Predictions of a model fitted to DFT for real and hypothetical materials:

ML-r2SCANh run on ZnIn₄Mo₃AsO₁₃ (P2₁/c, no. 14) finished: ε(0) = 23.6
ML-r2SCAN+rVV10 with HSE06 band edges run on antifluorite K₂Te(111)/cubic Si(110) stack, fit 4 finished: band offset VBM(K₂Te) − VBM(Si) = -0.47 eV
ML-r2SCAN+rVV10 run on film of PbFCl-type BaHCl(101) on rhombohedral KErTe₂(0001) (remark: this method failed a lab check) finished: work of separation = 0.27 J/m^2
ML-r2SCAN+rVV10 with HSE06 band edges run on Sr-ended orthorhombic perovskite-type SrSnO₃(010)/NiAl(110) interface finished: electron Schottky barrier = 0.04 eV